Values estimated by a neural network for possibly hypothetical materials (not simulated directly):

orthorhombic Ca₅FeC₅ (calcium iron carbide) (space group Pbcm) was studied in ML-r2SCAN shifted to the HSE06 gap, where its efficiency of an ideal solar cell 0.5 μm thick by direct absorption equals 25.4 %.